The numbers that follow are not calculations or measurements: all are machine-learned estimates of what the specified method would give. Some random noise has been added.

For the Pd2As (relaxed from COD 9012381)/Si(001) heterointerface hosting zinc at a site normally held by Si (remark: an idealized interface), we find the ML-DFT-r2SCAN segregation energy per dopant atom to be about -1.9 eV.
In the ML-DFT-HSE06 description of a single gold interstitial trapped by a cluster of one Sn substituted next to a vacancy in Ge (remark: all defects neutral), the interstitial-to-cluster binding energy is about 4.3 eV.
Evaluating the energy of segregation (dopant at the optimal interface site minus dopant in the semiconductor) for the Ir2Si/Ge(110) heterointerface hosting substitutional sulfur on the Ge site (remark: an idealized interface) with ML-DFT-r2SCAN gives about -2.54 eV.
For a system consisting of Co on La's site next to interstitial F in hexagonal La2O3 (P-3m1), the ML-DFT-HSE06 binding energy E_b for neutral defects (> 0 is attractive) is 0.70 eV.
The ML-DFT-r2SCAN relaxed separation energy per unit area for Ir(111) bonded to CeO2(111) with 3.4e14 atoms/cm² of boron in between (remark: not checked against measurements) is 1.8 J m-2.
[ML-r²SCAN+rVV10] The relaxed separation energy per unit area for Bi(0001) deposited over a sheet density of 5.8e14 fluorine atoms per cm² on MgB-terminated MgB2(10-14) (remark: this method has passed no lab check, and failed one on pairs that react) is about 0.3 J m-2.
ML-DFT-HSE06 predicts the binding energy (positive if they attract) (between neutral defects) for the ($\mathrm{Hf_{i}}$ + $\mathrm{Ni_{Ge}}$) complex in diamond-cubic Ge (No. 227) to be 1.88 eV.
Result for the complex formed when one hydrogen atom in an interstitial position joins a vacant site bordered by two Bi in substitutional positions in diamond cubic Si, ML-DFT-HSE06 level, incremental binding energy (separate cluster and interstitial minus the combined complex, all neutral): 2.7 eV.
For the bulk-to-interface transfer energy (dopant energy at the best interface site minus that in the semiconductor) for BaGe on Si(111) with one chlorine atom in an interstitial position at the interface (remark: an idealized interface), the ML-DFT-r2SCAN value is about -6.36 eV.
Entry for an interstitial fluorine atom at the interface between WGe2 and Si(111) (remark: an idealized interface): ML-DFT-r2SCAN minimum segregation energy (interface minus semiconductor interior, at the most favourable site) = -1.3 eV.
In the ML-DFT-HSE06 description of the Zr$_{\mathrm{Ge}}$–Ru$_{\mathrm{i}}$ complex in zinc-blende SiGe (F$\bar{4}$3m, cubic, alloy in an ordered configuration), the binding energy (positive if they attract) (between neutral defects) is about 1.6 eV.
Within ML-DFT-HSE06, the E_bind (positive if bound) for neutral pair from neutral constituents for the Co-Te pair (Co_i–Te_As) in aluminum arsenide (AlAs) comes to about 0.74 eV.
According to ML-DFT-HSE06, the binding energy (positive if they attract) (between neutral defects) for Ga(Si)–N(i) in diamond cubic Si (Fd-3m) equals 0.8 eV.
In ML-DFT-r2SCAN, the segregation energy (minimum dopant energy over interface sites minus its energy within the semiconductor) associated with a substitutional tin atom at the plane of contact between Sc0.9Al0.1O1.5 and Si(001) (remark: an idealized interface; a learned potential made the glass) is 0.0 eV.
For reference, the ML-DFT-r2SCAN interface segregation energy for a single chlorine interstitial located at the Si(001)/La5Si3 boundary (remark: an idealized interface) is about -5.3 eV.
